At the ML-DD-RSH-CAM level, O vacancy in Na2CdO2 (Pbcn) (remark: further charges may be stable) shows an ε(0/+1) − Ev of 2.96 eV. At the ML-r²SCAN with HSE06 band edges level, Cr on Ti's site in Ca2ZrTiSi2O10 (P-1) (remark: further charges may be stable) shows an ε(0/+1) − Ev of 1.92 eV. At the ML-r²SCAN with HSE06 band edges level, Ni on Sn's site in SrSnO3 (Pnma) (remark: further charges may be stable) shows an ε(0/+1) − Ev of 0.84 eV. According to ML-r²SCAN+rVV10 with HSE06 band edges, Ba on Cs's site in Cs6K4Al20Si5P30 (C2/c) (remark: further charges may be stable) has an ε(0/+1) − Ev of 1.87 eV. According to ML-DFT-HSE06, Ca on Ag's site in Ag2CdSiTe4 (I-42m) (remark: further charges may be stable) has an ε(0/+1) − Ev of 1.11 eV. At the ML-r²SCAN with HSE06 band edges level, v(Al) in orthorhombic Al2 B1 O6 V1 (Pnma) (remark: further charges may be stable) shows an ε(0/+1) − Ev of 0.83 eV. According to ML-DFT-HSE06, Mo(V) in monoclinic indium vanadate (P2_1/c) (remark: further charges may be stable) has an ε(0/+1) − Ev of 3.61 eV. According to ML-DFT-HSE06, Y vacancy in Ba3Y2O6 (Pbam) (remark: further charges may be stable) has an ε(0/+1) − Ev of 0.87 eV. According to ML-r²SCAN+rVV10 with HSE06 band edges, Re(Te) in orthorhombic Be5 Sb2 Se3 Te1 (Pnma) (remark: further charges may be stable) has an ε(0/+1) − Ev of 0.01 eV. At the ML-DD-RSH-CAM level, Sc on Sr's site in SrSeO3 (P21/m) (remark: further charges may be stable) shows an ε(0/+1) − Ev of 4.48 eV. At the ML-DFT-HSE06 level, C(O) in tetragonal boron phosphate (I-4) (remark: further charges may be stable) shows an ε(0/+1) − Ev of 3.07 eV. According to ML-DFT-HSE06, Br on S's site in Ag3PS4 (Pmn21) (remark: further charges may be stable) has an ε(0/+1) − Ev of 1.26 eV. At the ML-DD-RSH-CAM level, Te(Cd) in orthorhombic Cd3 S2 Te1 (Fdd2) (remark: further charges may be stable) shows an ε(0/+1) − Ev of 1.05 eV. At the ML-r²SCAN with HSE06 band edges level, F on O's site in LaNb3O9 (C2/m) (remark: further charges may be stable) shows an ε(0/+1) − Ev of 3.26 eV. According to ML-r²SCAN with HSE06 band edges, Zr(Sm) in monoclinic C2 Cs1 O6 Sm1 (C2/c) (remark: further charges may be stable; 4f levels left out) has an ε(0/+1) − Ev of 4.33 eV. At the ML-r²SCAN with HSE06 band edges level, Al(Zn) in tetragonal zinc silicon phosphide (I-42d) (remark: further charges may be stable) shows an ε(0/+1) − Ev of 1.94 eV. According to ML-DFT-HSE06, Ge(Mg) in tetragonal magnesium germanium phosphide (I-42d) (remark: further charges may be stable) has an ε(0/+1) − Ev of 1.35 eV. According to ML-r²SCAN+rVV10 with HSE06 band edges, Te(Hg) in tetragonal Be1 Hg1 Te2 (I-42d) (remark: further charges may be stable) has an ε(0/+1) − Ev of 0.39 eV. According to ML-DD-RSH-CAM, Si(B) in orthorhombic B1 O2 Se1 Y1 (Cmc2_1) (remark: further charges may be stable) has an ε(0/+1) − Ev of 2.09 eV. At the ML-DFT-HSE06 level, Si(Cr) in tetragonal Cd2 Cr1 Cu1 S4 (I-4) (remark: further charges may be stable) shows an ε(0/+1) − Ev of 0.75 eV. According to ML-r²SCAN with HSE06 band edges, Cl(S) in tetragonal Ba1 La2 S5 Zn1 (I4/mcm) (remark: further charges may be stable) has an ε(0/+1) − Ev of 2.31 eV. According to ML-r²SCAN with HSE06 band edges, S(N) in monoclinic Mg2 N5 Tb1 Th2 (C2/c) (remark: further charges may be stable; 4f levels left out) has an ε(0/+1) − Ev of 2.20 eV. According to ML-r²SCAN with HSE06 band edges, Mn(Li) in monoclinic Li5 O6 Re1 (C2/m) (remark: further charges may be stable) has an ε(0/+1) − Ev of 3.23 eV. According to ML-DFT-HSE06, Te(i) in monoclinic Ca5 Mg1 Te6 (C2/m) (remark: further charges may be stable) has an ε(0/+1) − Ev of 0.30 eV. At the ML-DFT-r2SCAN level, N(O) in trigonal germanium oxide (P3_121) (remark: further charges may be stable) shows an ε(0/+1) − Ev of 1.37 eV. At the ML-DFT-HSE06 level, S(N) in monoclinic Ba2 Ga1 Ge1 N1 (P2_1/m) (remark: further charges may be stable) shows an ε(0/+1) − Ev of 0.35 eV. At the ML-DFT-HSE06 level, Cl(Se) in trigonal Ba4 Mg3 Ra2 Se9 (P-3m1) (remark: further charges may be stable) shows an ε(0/+1) − Ev of 2.72 eV. At the ML-DFT-HSE06 level, Al(Zn) in tetragonal zinc silicate (I-42d) (remark: further charges may be stable) shows an ε(0/+1) − Ev of 4.78 eV. At the ML-DD-RSH-CAM level, Mg on Cu's site in Cu2HgSiSe4 (Pmn21) (remark: further charges may be stable) shows an ε(0/+1) − Ev of 1.44 eV. At the ML-r²SCAN with HSE06 band edges level, C(O) in monoclinic Pr2(HPO3)3·H2O (P2_1/c) (remark: further charges may be stable; 4f levels left out) shows an ε(0/+1) − Ev of 3.12 eV. According to ML-r²SCAN with HSE06 band edges, Ti on Al's site in Al2GeSe (I-42d) (remark: further charges may be stable) has an ε(0/+1) − Ev of 0.64 eV. According to ML-r²SCAN with HSE06 band edges, Al(Ga) in tetragonal Cd2 Ga1 Li1 S4 (I-42m) (remark: further charges may be stable) has an ε(0/+1) − Ev of 0.06 eV.